Values estimated by a neural network

We ran ML-r2SCAN on a learned potential's paths on zinc vacancy diffusion in rhombohedral ZnSiSe3 [R-3, #148] (ion charge: 2, path: the easiest) and found that its migration barrier is 0.72 eV. We ran ML-r2SCAN on a learned potential's paths on oxygen vacancy diffusion in tetragonal Ho2IrO2 [I4/mmm, #139] (path: the easiest) and found that its migration barrier is 1.85 eV. When yttrium vacancy diffusion in tetragonal YGa3Ge [P4/nmm, #129] (path: the easiest) is calculated with ML-r2SCAN on a learned potential's paths, the migration barrier is 1.96 eV. When O migration by the vacancy mechanism in KNpO4 [P21/c] (charge: -2, path: the easiest) is calculated with ML-HSE06 on a learned potential's paths, the migration barrier is 0.60 eV. We ran ML-HSE06 on a learned potential's paths on aluminum vacancy diffusion in tetragonal ordered In0.5Al0.5P [I-42d, #122] (ion charge: 3, path: the easiest) and found that its migration barrier is 2.05 eV. When tellurium vacancy diffusion in trigonal ordered HfTe0.5S1.5 [P-3m1, #164] (ion charge: -2, path: the easiest) is calculated with ML-r2SCAN+rVV10 on a learned potential's paths, the migration barrier is 1.70 eV. We ran ML-HSE06 on a learned potential's paths on yttrium vacancy diffusion in hexagonal YHSe [P6_3/mmc, #194] (ion charge: 2, path: the easiest) and found that its migration barrier is 2.71 eV. We ran ML-HSE06 on a learned potential's paths on zinc vacancy diffusion in tetragonal ZnRh2O4 [I4_1md, #109] (ion charge: 2, path: the easiest) and found that its migration barrier is 0.42 eV. When Dy migration by the vacancy mechanism in Dy2SnGe2 [P4/mbm] (path: the easiest) is calculated with ML-r2SCAN on a learned potential's paths, the migration barrier is 1.95 eV. We ran ML-r2SCAN on a learned potential's paths on cesium vacancy diffusion in triclinic Cs3Bi2Ta3O12 [P-1, #2] (ion charge: 1, path: the easiest) and found that its migration barrier is 0.76 eV. We ran ML-HSE06 on a learned potential's paths on migration of the aluminum interstitial in cubic Al3ScO6 [Ia-3, #206] (ion charge: 3, path: the easiest) and found that its migration barrier is 1.81 eV. We ran ML-r2SCAN+rVV10 on a learned potential's paths on chlorine vacancy diffusion in monoclinic Ba8CuAs2P3Cl5 [P2/m, #10] (ion charge: -1, path: the easiest) and found that its migration barrier is 1.43 eV. We ran ML-HSE06 on a learned potential's paths on bismuth vacancy diffusion in bixbyite-type Bi2O3 (ion charge: 3, path: the easiest) and found that its migration barrier is 1.33 eV. When Ag migration by the vacancy mechanism in AgAlSe2 [P-4m2] (charge: 1, path: the easiest) is calculated with ML-HSE06 on a learned potential's paths, the migration barrier is 0.31 eV. We ran ML-r2SCAN on a learned potential's paths on niobium vacancy diffusion in orthorhombic Sc2Nb3 [Pnma, #62] (path: the easiest) and found that its migration barrier is 0.72 eV. When praseodymium vacancy diffusion in trigonal PrCrTeO6 [P-31c, #163] (ion charge: 3, path: the easiest) is calculated with ML-r2SCAN+U on a learned potential's paths, the migration barrier is 3.68 eV. We ran ML-r2SCAN+rVV10 on a learned potential's paths on Se migration by the interstitial mechanism in Cd3ZnSe4 [P-43m] (path: the easiest) and found that its migration barrier is 0.34 eV. We ran ML-r2SCAN on a learned potential's paths on boron vacancy diffusion in orthorhombic Fe3CoB2 [Pmc2_1, #26] (path: the easiest) and found that its migration barrier is 1.57 eV. We ran ML-r2SCAN on a learned potential's paths on oxygen vacancy diffusion in orthorhombic Dy2O3 [Pnma, #62] (ion charge: 1, path: the easiest) and found that its migration barrier is 0.46 eV. When migration of the bismuth interstitial in tetragonal NaBiSiS4 [P4/nnc, #126] (ion charge: 1, path: the easiest) is calculated with ML-r2SCAN on a learned potential's paths, the migration barrier is 0.60 eV. We ran ML-r2SCAN on a learned potential's paths on aluminum vacancy diffusion in tetragonal SrAl4 [P4/mbm, #127] (path: the easiest) and found that its migration barrier is 0.44 eV. We ran ML-r2SCAN on a learned potential's paths on carbon vacancy diffusion in tetragonal HfNb3C4 [I4/mmm, #139] (path: the easiest) and found that its migration barrier is 3.19 eV. When migration of the aluminum interstitial in cubic ordered Ga0.75Al0.25P [P-43m, #215] (ion charge: 3, path: the easiest) is calculated with ML-r2SCAN on a learned potential's paths, the migration barrier is 1.28 eV. We ran ML-r2SCAN on a learned potential's paths on barium vacancy diffusion in monoclinic BaTiO3 [C2/c, #15] (ion charge: 2, path: the easiest) and found that its migration barrier is 1.54 eV. We ran ML-r2SCAN on a learned potential's paths on migration of the zinc interstitial in hexagonal ZnMnSe2 [P6_3mc, #186] (path: the easiest) and found that its migration barrier is 0.48 eV. When magnesium vacancy diffusion in orthorhombic Mg2CdSSe2 [Cmc2_1, #36] (ion charge: 2, path: the easiest) is calculated with ML-r2SCAN+rVV10 on a learned potential's paths, the migration barrier is 0.76 eV. We ran ML-HSE06 on a learned potential's paths on barium vacancy diffusion in triclinic Ba9NbH2N7 [P-1, #2] (ion charge: 2, path: the easiest) and found that its migration barrier is 0.84 eV. We ran ML-r2SCAN on a learned potential's paths on Al migration by the vacancy mechanism in Co4Al13 [C2/m] (path: the easiest) and found that its migration barrier is 0.52 eV. When migration of the aluminum interstitial in tetragonal MnAlGe [P4/nmm, #129] (path: the easiest) is calculated with ML-r2SCAN on a learned potential's paths, the migration barrier is 0.78 eV. We ran ML-r2SCAN on a learned potential's paths on migration of the zinc interstitial in cubic Zr3Zn3N [Fd-3m, #227] (path: the easiest) and found that its migration barrier is 0.41 eV. When Sr migration by the vacancy mechanism in SrWO4 [I41/a] (charge: 2, path: the easiest) is calculated with ML-HSE06 on a learned potential's paths, the migration barrier is 1.76 eV. When zinc vacancy diffusion in tetragonal ordered Hg0.5Zn0.5Te [P-4m2, #115] (ion charge: 2, path: the easiest) is calculated with ML-HSE06 on a learned potential's paths, the migration barrier is 1.31 eV.